Machine-learning estimates for known or invented materials (not simulated directly):

ML-r²SCAN+rVV10 predicts that amorphous TiO2-Al2O3-SiO2 (molar ratio 82.8:7.5:9.7) (remark: a learned potential made the glass) has a density of 3.66 g/cc.